Task: estimate the ML-r²SCAN result for sodium tantalum tungsten selenide (Na5TaWSe8) (C2).
Answer: electronic contribution to the dielectric constant from r2SCAN 5.32